Output of a DFT surrogate for known or invented materials (not simulated directly):

ML-r2SCAN, quasi-harmonic to first order run on TiSnB4O10 (space group Cmcm, #63) finished: r2SCAN-calculated average linear thermal expansivity at T = 300 K = 3.7 ×10⁻⁶ K⁻¹
ML-r2SCAN, quasi-harmonic to first order run on KAu2Sn (space group Pnma) finished: r2SCAN-calculated average linear thermal expansivity at T = 300 K = 22.3 ×10⁻⁶ K⁻¹
ML-r2SCAN, quasi-harmonic to first order run on Ti8Si7Sn (space group I-43m) finished: r2SCAN-calculated average linear thermal expansivity at T = 300 K = 9.0 ×10⁻⁶ K⁻¹
ML-r2SCAN, quasi-harmonic to first order run on NbVGa3Pd3 (space group P63/mcm, #193) finished: r2SCAN-calculated average linear thermal expansivity at T = 300 K = 11.7 ×10⁻⁶ K⁻¹